Neither calculated nor measured, every value below is a machine-learned model's estimate of what the named method would find. Some random noise has been added.

The estimated DFT-HSE06 E_bind (neutral pair from neutral constituents, > 0 is attractive) for a sulfur–zinc defect pair (S_{i}–Zn_{i}) in bromellite (BeO) is 4.1 eV.
[estimated DFT-HSE06] The binding energy (positive if they attract) (between neutral defects) for C on Sb's site next to Te on Sb's site in zinc-blende GaSb (F-43m) is about 0.6 eV.
The binding energy (positive if they attract) (between neutral defects) obtained with estimated DFT-HSE06 for a vacancy of La next to Zn on La's site in rhombohedral LaAlO3 (R-3c) is -0.57 eV.
For the Nb–Ni complex (Nb_N–Ni_i) in sinoite (disilicon dinitride oxide), the estimated DFT-HSE06 Eb (positive = bound) for neutral defects is 1.4 eV.
For reference, the estimated DFT-HSE06 association energy (neutral pair from neutral constituents, isolated defects minus complex) for Bi on In's site next to Si on P's site in zinc-blende InP (F-43m) is 1.38 eV.
Going by estimated DFT-HSE06, the binding energy (positive if they attract) (between neutral defects) for a Si_O-S_i pair in θ-Al2O3 should be about 3.3 eV.
Method: estimated DFT-HSE06; property: E_b for neutral defects (isolated defects minus complex); structure: a defect pair of a sulfur vacancy and an indium substitutional on tungsten (V_S–In_W) in 2H-tungsten disulfide (No. 194); value: 1.5 eV.
